Machine-learning estimates, not calculations

Task: estimate the ML-estimated HSE06 result for a Sc atom occupying a C site next to a vacancy on the C site in 3C-SiC (remark: shallow levels aren't counted).
Answer: transition level below conduction band (+2/+1) 1.32 eV